Machine-learning estimates (not calculations):

According to an ML model of a learned potential, a-TiSbTeSe (atomic ratio Ti:Sb:Te:Se = 9:30:15:46) has a mass density ρm of 5.16 g/cm^3. According to an ML model of a learned potential, a-SiS (atomic ratio Si:S = 35:65) has a mass density ρm of 1.79 g/cm^3. At the ML model of a learned potential level, amorphous Si67Au33 oxynitride with 24% N shows a mass density ρm of 3.67 g/cm^3. At the ML model of a learned potential level, a-GeSiAsTe (atomic ratio Ge:Si:As:Te = 17:8:8:67) shows a mass density ρm of 5.06 g/cm^3. According to an ML model of a learned potential, a-SiAsSeS (atomic ratio Si:As:Se:S = 6:55:25:14) has a mass density ρm of 3.85 g/cm^3. According to an ML model of a learned potential, a-GaSiAsSe (atomic ratio Ga:Si:As:Se = 8:28:24:40) has a mass density ρm of 3.76 g/cm^3. At the ML model of a learned potential level, a-GeAsO (atomic ratio Ge:As:O = 64:25:11) shows a mass density ρm of 4.72 g/cm^3. At the ML model of a learned potential level, a-Si14.3Ta9.7La9.3O66.7 shows a mass density ρm of 5.11 g/cm^3. According to an ML model of a learned potential, melt-quenched amorphous Ga₂₄As₁₆S₆₀ has a mass density ρm of 3.15 g/cm^3. At the ML model of a learned potential level, a-Si15.9Al9.9La5.6Ta3.9O64.7 shows a mass density ρm of 3.72 g/cm^3. At the ML model of a learned potential level, a-Si22.1La13.5O64.4 shows a mass density ρm of 3.95 g/cm^3. According to an ML model of a learned potential, a-GeAsS (atomic ratio Ge:As:S = 12:26:62) has a mass density ρm of 2.76 g/cm^3.